Compound; Symmetry; Functional; Direct absorption at 589 nm [per μm]
CsRb7Mn4Br16; Pnma; ML-r2SCAN+U+rVV10 shifted to the HSE06 gap; 0.0